Rough figures, taken from calculations and perturbed at random.

Turning to the Si0.5Ge0.5/Ge(001) heterojunction with an interfacial Ge or Si atom replaced by S (0.78×10¹⁴/cm²) (remark: the alloy is an ordered stand-in), the approximate DFT-r2SCAN solute segregation energy ΔE_seg referenced to a bulk-like site in Ge amounts to -0.22 eV.
With exchange and correlation described by approximate HSE06 + SOC, the Ec(second layer) - Ec(first layer) for the In0.375Ga0.625As0.375P0.625/GaAs heterojunction grown on GaAs(110) is about 0.17 eV.
When C incorporated on the As sublattice at the AlAs-on-GaAs(001) interface (1.56×10¹⁴/cm²) is treated with approximate DFT-HSE06, the energy at the As site in the second atomic layer of AlAs relative to the main interface site is about 0.00 eV.
The table lists the approximate DFT-r2SCAN upper limit on E_mig for 3D diffusion for interstitial gold (Au_i) diffusion in wurtzite aluminum nitride (P6_3mc, no. 186, q = -1) as about 1.68 eV.
[approximate DFT-r2SCAN] The substitutional impurity energy in the third atomic plane of germanium, referenced to the principal interface site for GaAs on Ge(001) with Pb incorporated on Ge sites at the interface (1.55×10¹⁴/cm²) is 0.2 eV.
Q: What is the approximate DFT-HSE06 segregation energy E_seg from the Si0.5Ge0.5 interior for Cl as an interstitial at the interface of Si0.5Ge0.5 on Ge(001) (1.55×10¹⁴ per cm²) (remark: the alloy is an ordered stand-in)? A: 0.03 eV.
Approximate DFT-r2SCAN predicts the two-dimensional migration barrier ΔEm in the (0 1 0) plane (upper limit) for interstitial titanium (Ti_i) diffusion in polar orthorhombic hafnia (Pca2_1, no. 29, q = +4) to be 2.7 eV.
